Estimated by a model fitted to DFT

CaO(100)/SnO2(100) junction by ML-estimated r²SCAN+rVV10 => work of separation 0.61 J/m²
hexagonal Co(10-10)/LaPt2(111) junction by ML-estimated r²SCAN+rVV10 => work of separation 3.13 J/m²
Tm(0001)/TaP(101) junction by ML-estimated r²SCAN+rVV10 => work of separation 4.12 J/m²
NbAu2(11-20)/ZrW2(100) junction by ML-estimated r²SCAN+rVV10 => work of separation 4.83 J/m²
I41/amd Sn(100) on R-3m LiRhO2(10-14) by ML-estimated r²SCAN+rVV10 (remark: this method failed a lab check: work of separation) => work of separation 1.7 J/m²
P63/mmc Ru2B3(10-11) on Fm-3m Pt(111) by ML-estimated r²SCAN+rVV10 => work of separation 4.56 J/m²
Mo(100)/Sr2SnS4(100) junction by ML-estimated r²SCAN+rVV10 (remark: this method failed a lab check: work of separation) => work of separation 2.17 J/m²
MgAl2C2(0001)/CaF2(111) junction by ML-estimated r²SCAN+rVV10 => work of separation 0.51 J/m²
NiSi(111)/CaAg(001) junction by ML-estimated r²SCAN+rVV10 => work of separation 2.34 J/m²
PtCoO2(0001)/MgBr2(0001) junction by ML-estimated r²SCAN+rVV10 (remark: this method failed a lab check: work of separation) => work of separation 0.91 J/m²
Ir(111) deposited on V2O5(001) by ML-estimated r²SCAN+rVV10 (remark: this method failed a lab check: a work of adhesion's change between two substrates) => work of separation 0.96 J/m²
LuS(100)/TiRu(110) junction by ML-estimated r²SCAN+rVV10 => work of separation 2.36 J/m²
PtSe2(0001)/RuO2(110) junction by ML-estimated r²SCAN+rVV10 => work of separation 0.48 J/m²
Bi2Ru2O7(111)/tetragonal MoO2(100) junction by ML-estimated r²SCAN+rVV10 => work of separation 1.05 J/m²
Mg3Sb2(0001)/RbTmS2(10-14) junction by ML-estimated r²SCAN+rVV10 => work of separation 0.9 J/m²
Rh2P(100)/ZrPtGe(001) junction by ML-estimated r²SCAN+rVV10 => work of separation 4.34 J/m²